Estimates for ideal, clean interfaces

Compound & Functional & Remark & Work of separation [J/m²] \\
\hline
Tc(0001)/K2Pt(111) interface & ML-r²SCAN+rVV10 & this method failed a lab check: work of separation & 0.71 \\
Pm-3m ScPt3(100) on I-42d AgAlS2(110) & ML-r²SCAN+rVV10 & this method failed a lab check: work of separation & 1.81 \\
V2C(010)/Na2Te(111) interface & ML-r²SCAN+rVV10 & this method failed a lab check: work of separation & 0.99 \\
β-silicon nitride-type Si3N4(10−10)/Na(110) interface & ML-r²SCAN+rVV10 & this method failed its lab check & 1.21 \\
P4/mmm TiAl(001) on I4/mmm Pa(101) & ML-r²SCAN+rVV10 & - & 3.56 \\
Amm2 BaTiO3(010) on Pnma Sb2S3(100) & ML-r²SCAN+rVV10 & - & 0.56 \\
Fm-3m CaO(100) on R-3m BaGeF6(01-12) & ML-r²SCAN+rVV10 & - & 0.45 \\
TmIn3(110)/ScPt3(110) interface & ML-r²SCAN+rVV10 & - & 3.7 \\